Machine-learning estimates for materials that may not exist.

compound; space group; functional; elastic constant (C11) [GPa]
SrSiSb; #63; ML-r²SCAN+rVV10; 76
BiNiB3O7; Aem2; ML-r²SCAN+U; 314